Mg3BeSeO3 in P-1 by ML-r2SCAN+rVV10 → isotopically pure average lattice thermal conductivity at room temperature (r2SCAN, BTE) 7.4 W/(m·K)
Ta4CuZn5 in P4/m, #83 by ML-r²SCAN → shear modulus of elasticity 68 GPa
amorphous Ge15As11S40Te34 by an ML model of a learned potential → density 3.99 g/cm^3
La4ZnGa2 in R-3m, #166 by ML-r2SCAN+rVV10 → shear modulus of elasticity 21.4 GPa
ZrHg2 in P-421m, #113, (1 1 1)-oriented surface by ML-r²SCAN → electron work function 4.03 eV
Ag(100) (Fm-3m)/CsICl2(01-12) (R-3m) interface by ML-r2SCAN+rVV10 (remark: this method failed a lab check) → work of separation (WoS) 0.70 J/m2
HfO2 covered by crystalline SrPbN2 by ML-r²SCAN (remark: a learned potential made the glass) → rigid work of separation 1.73 J/m2
amorphous Co73B16Ta11 by ML-r²SCAN (remark: a learned potential made the glass; the modulus is about 15% above a fully relaxed glass's) → modulus of elasticity 181 GPa
Ta2Ni/InP(110) interface by ML-r2SCAN with HSE06 band edges (remark: this method failed a lab check) → n-type Schottky barrier 0.37 eV
1L SnO contacted by Os(10-10) by ML-r2SCAN+rVV10 → unrelaxed W_sep 2.38 J/m2
1L GaS contacted by graphite by ML-r2SCAN+rVV10 with HSE06 band edges (remark: this method failed a lab check) → n-type Schottky barrier 0.99 eV
MgTaB4 in C2, (001) surface by ML-PBEsol → electron work function 3.93 eV
Sn in I41/amd, dilute Ta solute by ML-r²SCAN → E_sol relative to the pure solute element 2.21 eV
amorphous 47.8GeO2-41.1TiO2-11.1Ta2O5 (mol%) by ML-r²SCAN (remark: a learned potential made the glass) → estimated E_g (with band tails) 3.29 eV
Ca2Ta2O7 in C2/m, #12, O-site Br by ML-HSE06 (remark: further charges may be stable) → charge-state transition level (+1/0) referenced to the VBM 4.49 eV
Li2BaS2 in I4/mmm, #139, Ba-on-S antisite, growth conditions giving the lowest defect formation energy by ML-r2SCAN+rVV10 with HSE06 band edges (remark: further charges may be stable) → ΔH_f (E_F = E_VBM + E_g/2) 2.11 eV
C14H13ClO4 in Amm2, O vacancy, in the growth that favours it most by ML-r2SCAN with HSE06 band edges (remark: further charges may be stable) → ΔH_f (E_F = E_VBM + E_g/2) 0.48 eV
PbZr0.25Sn0.75O3/Ba0.5Pb0.5SnO3 interface on CaSnO3(001) by an ML model of a dielectric-dependent hybrid + spin-orbit coupling (remark: this method failed a lab check) → conduction-band offset (Ba0.5Pb0.5SnO3 minus PbZr0.25Sn0.75O3) -0.77 eV
Sr3Ga4O9 in Cmm2, #35 by ML-HSE06 → estimated band-gap energy 4.53 eV
TlAu2GeTeS3 in P21 by ML-r²SCAN → ε_elec from r2SCAN 7.64
ZnCd2Fe8Hg4S15 in P21 by ML-GW (G0W0@r2SCAN) → estimated band-gap energy 1.07 eV
FePt/Ga2AsSb(001) interface by ML-r²SCAN → γ_int 0.88 J/m2
C40-structured VSi2(0001)–Rh(001) interface by ML-r2SCAN+rVV10 (remark: this method failed a lab check) → interfacial cleavage energy 5.45 J/m2
AgScV2Te4 in R3m, #160 by ML-r²SCAN → K_0 56 GPa
Na3NbTe4 in P-43m, #215, Te-site I by ML-r2SCAN+rVV10 with HSE06 band edges (remark: further charges may be stable) → charge-state transition level (+1/0) referenced to the VBM 1.31 eV
BiW2Se3SBr2Cl in P1, #1, Se-site N by an ML model of the study of a defect (r2SCAN+rVV10, against HSE06's band edges) (remark: further charges may be stable) → defect formation energy E_f (E_F at midgap, most favorable chemical potentials) 1.61 eV
SrF5 in C2/c, #15 by ML-r2SCAN+U+rVV10 → hole eff. mass 5.0 m_0
AlP0.8125Sb0.1875/In0.125Ga0.875As0.6875Sb0.3125 on In0.25Ga0.75As(001) by ML-HSE06 + spin-orbit coupling (remark: this method failed a lab check) → valence-band offset (AlP0.8125Sb0.1875 minus In0.125Ga0.875As0.6875Sb0.3125) -0.78 eV
SrCaOTe in P4/nmm, #129 by ML-r²SCAN → hole eff. mass 0.71 m_0
Cr2Mn2Zn in Immm, #71, (1 1 2)-oriented surface by ML-r²SCAN → electron work function 4.45 eV
R-3m Ba2NF(01-12) on Fd-3m Si(111) by ML-r2SCAN+rVV10 with HSE06 band edges → valence-band offset (Ba2NF minus Si) -0.08 eV
amorphous SiO2/HfO2 with a mixed-oxide dipole layer (50% Nb, 50% Tm, 10.9×10¹⁴ cations/cm²) by ML-r²SCAN (remark: a learned potential made the glass; this method failed a lab check; the HfO2 is largely crystalline) → threshold-voltage change (ΔV_TH) -0.078 V